Approximate values from a learned model for materials that may not exist:

Q: What does ML-r2SCAN+rVV10 give for Ca₄As₃ in I4̄3d, cubic?
A: The lowest plasmon frequency is 12 eV.

Task: estimate the ML-r2SCAN result for Zr₃Ni₆Be₂ in Im3̄m, cubic.
Answer: lowest plasmon frequency 16 eV

Q: What does ML-r2SCAN give for Mn₅ZnSiGeIr in P2₁/c, monoclinic?
A: The lowest plasmon frequency is 18 eV.

Task: estimate the ML-r2SCAN result for Sc₃Pt₂Au in P4/mmm, tetragonal.
Answer: lowest plasmon frequency 12 eV